Please note that all values here are machine-learned estimates of the indicated method's results, not actual calculations or measurements. Some random noise has been added.

If you need the relaxed work of adhesion for Zn(0001) on TaB(111) (CrB structure) with 8.6e14 B atoms per square centimetre between them (remark: this method has passed no lab check, and failed one on pairs that react), ML-predicted r2SCAN+rVV10 gives 2.0 J/m².
ML-predicted r2SCAN work of separation after relaxation for the interface between Mo(110) and TaN(001) (rock salt structure) containing 2.1e14 H atoms per square centimetre (remark: not checked against measurements): 3.0 J/m2.
If you need the work of separation for rock salt-type TiN(110) coated with Pd(111), with 7.9e14 atoms/cm² of Mg at the boundary (remark: this method has passed no lab check, and failed one on pairs that react), ML-predicted r2SCAN+rVV10 gives 3.4 J/m2.
Modelling a layer of Au(001) on a substrate of CoSi(110) (FeSi structure) with O at 0.80 monolayer coverage sandwiched between them (remark: this method has passed no lab check, and failed one on pairs that react) with ML-predicted r2SCAN+rVV10, one finds that the relaxed film-substrate work of separation is 0.7 J/m².
For Ti-ended Ti5Si3(0001) (Mn5Si3 structure) coated with In(101), with H at 2/3 monolayer coverage at the boundary (remark: not checked against measurements), the work of separation after relaxation at the ML-predicted r2SCAN level of theory is 1.3 J/m².
ML-predicted r2SCAN+rVV10 predicts the relaxed work of adhesion for an interface holding a sheet density of 5.3e14 C atoms per cm² between In(101) and baddeleyite-type HfO2(-111) (remark: this method failed a lab check: a work of adhesion's change between two substrates) to be about 0.4 J/m².
According to ML-predicted r2SCAN, the work of separation for Ir(111) on CaWO4(001) (scheelite structure) with 9.8 Cl atoms per square nanometre between them (remark: not checked against measurements) equals 0.20 J/m2.
With exchange and correlation described by ML-predicted r2SCAN, the separation energy per unit area (after relaxation, impurity kept on the side that minimizes the energy) for an interface holding N at an areal density of 7.4 nm^-2 between Cu(001) and aluminium diboride-type MgB2(10-11) (remark: not checked against measurements) is 1.3 J/m2.
Note on RuAl(110) bonded to CrB-type TaB(111) with a sheet density of 3.9e14 F atoms per cm² in between (remark: not checked against measurements): work of separation (relaxed, with the impurity staying on whichever surface gives the lower energy) with ML-predicted r2SCAN is about 2.03 J/m2.
Method: ML-predicted r2SCAN; property: relaxed interfacial work of separation; structure: Ag(111) deposited over 4.7e14 N atoms per square centimetre on ζ-Fe2N-type W2C(101) (remark: not checked against measurements); value: about 1.4 J/m2.
Using ML-predicted r2SCAN+rVV10, we find that the interfacial work of separation for Cu3Au(111) bonded to VB(101) (CrB structure) with 8.9e14 atoms/cm² of O in between (remark: this method has passed no lab check, and failed one on pairs that react) is 0.4 J/m².
Turning to Cu3Au(111) on MgO(001) (rock salt structure) with 0.17 ML of O trapped beneath the film (remark: not checked against measurements), the ML-predicted r2SCAN work of separation (relaxed, with the impurity staying on whichever surface gives the lower energy) amounts to about 0.6 J/m2.
The relaxed work of separation (impurity left on the energetically preferred surface) that ML-predicted r2SCAN+rVV10 assigns to NaF(001) (rock salt structure) covered first with 9.6 atoms of O per square nanometre and then with W(110) (remark: this method failed a lab check: a work of adhesion's change between two substrates) is 0.4 J/m2.
For the Tl(0001)/rutile-type MgF2(101) stack with B at a coverage of 1/2 ML between the layers (remark: not checked against measurements), the ML-predicted r2SCAN relaxed separation work is about 0.3 J/m².
For Pt(111) on SiO2(001) (α-cristobalite structure) with a sheet density of 1.0e15 Mg atoms per cm² trapped beneath the film (remark: this method failed a lab check: a work of adhesion's change between two substrates), ML-predicted r2SCAN+rVV10 gives the impurity-modified work of separation as 2.4 J/m².
Note on the La(111)/Hf-ended aluminium diboride-type HfB2(0001) interface with Cr at 5.2 atoms per nm² (remark: this method has passed no lab check, and failed one on pairs that react): work of separation (relaxed separated slabs minus the joined interface, per unit area, with the impurity on its preferred side) with ML-predicted r2SCAN+rVV10 is 2.7 J/m2.
ML-predicted r2SCAN+rVV10 puts the work of separation (relaxed, with the impurity staying on whichever surface gives the lower energy) for the Sn(100)/β-gallia-type Al2O3(100) stack with S at a coverage of 2/3 ML between the layers (remark: this method failed a lab check: a work of adhesion's change between two substrates) at 0.4 J/m2.
